Machine-learning estimates, not calculations

ML-estimated HSE06 gives the Fe interstitial immediately neighbouring the F_i defect in diamond cubic Si (space group Fd-3m) an energy lowering upon pairing, F_i(+1) + Fe_i(+1) → F_i–Fe_i(+2) of -0.18 eV. ML-r2SCAN gives the 0 state of mobile interstitial Pd in cuprite Cu2O a migration barrier of 0.56 eV. ML-estimated HSE06 predicts that Mg in place of one C atom next to Pt on the C site in C (space group Fd-3m) (remark: shallow levels aren't counted) has a ε(-1/-2) referenced to the valence band edge of 4.87 eV. ML-estimated HSE06 gives the nearest-neighbour configuration of the S-on-N substitution and C at a site normally held by Al in wurtzite AlN (remark: shallow levels aren't counted) a ε(-2/-3) referenced to the valence band edge of 5.47 eV. ML-estimated HSE06 predicts that the C_i-C_i pair in zinc-blende ZnS has a Fermi-level-dependent binding energy at the conduction band's bottom of 0.75 eV. estimated DFT-HSE06 gives a germanium-for-silicon substitution paired with a vanadium interstitial in β-Si3N4 (remark: shallow levels aren't counted) a charge-state transition level (3-/2-) referenced to the VBM of 5.75 eV. ML-estimated HSE06 gives the Sn_Si-H_i pair in sinoite (Si2N2O) (remark: shallow levels aren't counted) a ε(-1/-3) above the valence band maximum of 6.07 eV. ML-estimated HSE06 predicts that the first-neighbour pair formed by one Sr atom in place of a host Ca atom and Ag occupying one Ca site in CaF2 (space group Fm-3m) (remark: shallow levels aren't counted) has a location of ε(0/-1) above the valence band edge of 2.29 eV. ML-estimated HSE06 gives the 1NN complex of the Mn interstitial with a single O vacancy in hexagonal La2O3 an energy lowering upon pairing, v_O(+1) + Mn_i(0) → v_O–Mn_i(+1) of 0.67 eV. ML-r2SCAN predicts that O-site S with an adjacent O vacancy in charge state 0 in GeO2 (space group P42/mnm) (rutile) has a diffusion barrier of 3.73 eV. surrogate HSE06 predicts that the first-neighbour pair formed by the Sn-on-Si substitution and a single Ba atom replacing Si in quartz (SiO2) (space group P3221) (remark: shallow levels aren't counted) has a ε(+1/0) referenced to the valence band edge of 1.15 eV. ML-predicted r2SCAN predicts that Hf on C moving with a neighbouring V_C, q = +4 in SiC (space group F-43m) (3C) has a migration barrier of 5.41 eV. ML-HSE06 gives the Sr-on-W substitution next to a single Sr atom replacing W in tungstenite (WS2) (space group P63/mmc) (remark: shallow levels aren't counted) a thermodynamic charge transition level (0/-1) from the valence band of 0.87 eV. ML-predicted HSE06 predicts that mobile interstitial Cr in charge state +2 in ZnTe (space group F-43m) (zinc-blende) has a migration barrier of 0.81 eV. surrogate HSE06 predicts that a Sr_Zr substitution paired with interstitial manganese in monoclinic ZrO2 has a binding energy (positive if they attract) (Fermi level at mid-gap) of 1.21 eV. ML-estimated HSE06 predicts that a complex of an extra O atom between lattice sites and a vacancy on the Ga sublattice at nearest-neighbour separation in wurtzite GaN has a binding energy in the neutral charge state of 2.42 eV. ML-HSE06 gives a Lu_Hf substitution beside lutetium at a hafnium site in polar orthorhombic HfO2 (remark: shallow levels aren't counted) a thermodynamic charge transition level (0/-2) from the valence band of 1.01 eV. ML-estimated HSE06 predicts that a complex of a F_O substitution and interstitial Fe in cubic Y2O3 (remark: shallow levels aren't counted) has a thermodynamic +4/+3 level above the valence band of 0.92 eV. ML-HSE06 predicts that a complex of Ga in place of one O atom and interstitial Mn in corundum (Al2O3) (remark: shallow levels aren't counted) has a +8/+7 charge-state transition energy above the VBM of 0.8 eV. estimated HSE06 gives the first-neighbour pair formed by an extra O atom between lattice sites and the V_Zr defect in Hf0.5Zr0.5O2 in hafnia's polar orthorhombic form, with Hf and Zr in alternate (001) planes (remark: shallow levels aren't counted) a location of ε(0/-2) above the valence band edge of 1.8 eV. ML-HSE06 predicts that a complex of a K atom at an interstitial site and a Ni_i interstitial in ZB InP has a complex binding energy for total charge +1 of 0.1 eV. ML-r2SCAN predicts that migration of interstitial Hf in LiTaO3 (space group R3c) (rhombohedral, charge +2) has a kinetic barrier to long-range diffusion of 2.24 eV. ML-HSE06 predicts that Be at a site normally held by Hf and a single Ti atom replacing Hf on neighbouring sites in zircon-type HfSiO4 has a binding energy of the pair in charge state +2 of 0.09 eV. ML-estimated HSE06 predicts that a complex of Br at an As site and Ge on the Ga site in cubic GaAs has a binding energy (positive if they attract) (Br_As(0) + Ge_Ga(+1) → Br_As–Ge_Ga(+1)) of 0.34 eV.